Estimates for ideal, clean interfaces

[ML-r2SCAN+rVV10] Co(10-11) [P6_3/mmc] deposited on GaPO4(10-12) [P3_121] (remark: this method failed a lab check: work of separation): W_sep = 1.62 J/m2
[ML-r2SCAN+rVV10] NdOBr(001) [P4/nmm] deposited on KO(111) [Cmce]: W_sep = 0.21 J/m2
[ML-r2SCAN+rVV10] Tc(10-10) [P6_3/mmc] deposited on Ge(100) [Fd-3m] (remark: this method failed a lab check: work of separation): W_sep = 3.03 J/m2
[ML-r2SCAN+rVV10] PdHg(101) [P4/mmm] deposited on V3Sn(110) [Pm-3n]: W_sep = 3.39 J/m2
[ML-r2SCAN+rVV10] YPd3(100) [Pm-3m] deposited on PrOI(001) [P4/nmm] (remark: this method failed a lab check: work of separation): W_sep = 0.72 J/m2
[ML-r2SCAN+rVV10] P21/m HfSe3(001) on Fm-3m BaTe(100): W_sep = 0.32 J/m2
[ML-r2SCAN+rVV10] WC(10-10) [P-6m2] deposited on Ba2In2O5(100) [Ima2] (remark: this method failed a lab check: work of separation): W_sep = 2.15 J/m2
[ML-r2SCAN+rVV10] Pbam Y4C5(100) on I4/mmm TiGa3(101): W_sep = 1.61 J/m2
[ML-r2SCAN+rVV10] BaSrTi2O6(110) [I4mm] [perovskite (100)] deposited on SrZrO3(101) [Pnma]: W_sep = 3.01 J/m2
[ML-r2SCAN+rVV10] Pm-3n V3Si(100) on Pm-3m Ti3InN(100): W_sep = 3.68 J/m2
[ML-r2SCAN+rVV10] MoGe2(001) [Pnma] deposited on HfO2(101) [P4_2/nmc] (remark: this method failed a lab check: work of separation): W_sep = 1.77 J/m2
[ML-r2SCAN+rVV10] Sb(0001) on NbC(001) (rock salt structure) (remark: this method has passed no lab check, and failed one on pairs that react): W_sep = 0.71 J/m2
[ML-r2SCAN+rVV10] W(110) [Im-3m] deposited on BaH2(001) [Pnma] (remark: this method failed a lab check: work of separation): W_sep = 1.74 J/m2
[ML-r2SCAN+rVV10] Zr2InN(0001) [P6_3/mmc] deposited on Rh(111) [Fm-3m]: W_sep = 5.93 J/m2
[ML-r2SCAN+rVV10] Fm-3m NiSi2(110) on Pm-3m CsAu(110) (remark: this method failed a lab check: work of separation): W_sep = 0.94 J/m2
[ML-r2SCAN+rVV10] Pm-3m PrMg(110) on Pm-3m KHgF3(110) (remark: this method failed a lab check: work of separation): W_sep = 4.05 J/m2
[ML-r2SCAN+rVV10] Zr(0001)/VN(001) interface (remark: this method has passed no lab check, and failed one on pairs that react): W_sep = 3.56 J/m2
[ML-r2SCAN+rVV10] Pm-3m SmRh(100) on R-3m NaInS2(10-14) (remark: this method failed a lab check: work of separation): W_sep = 1.99 J/m2
[ML-r2SCAN+rVV10] YRh2(100) [Fd-3m] deposited on CaHBr(001) [P4/nmm] (remark: this method failed a lab check: work of separation): W_sep = 0.51 J/m2
[ML-r2SCAN+rVV10] ZrIr3(111) [Pm-3m] deposited on Bi(01-12) [R-3m]: W_sep = 2.56 J/m2
[ML-r2SCAN+rVV10] In(110) [I4/mmm] deposited on Tc(10-10) [P6_3/mmc]: W_sep = 2.78 J/m2
[ML-r2SCAN+rVV10] Fm-3m Ir2P(110) on Fm-3m Cu(110): W_sep = 3.09 J/m2
[ML-r2SCAN+rVV10] Zr(10-10) [P6_3/mmc] deposited on ZrSi2(021) [Cmcm]: W_sep = 3.56 J/m2
[ML-r2SCAN+rVV10] P63/mmc Mg(0001) on I-42d ZnSnP2(100) (remark: this method failed a lab check: work of separation): W_sep = 1.05 J/m2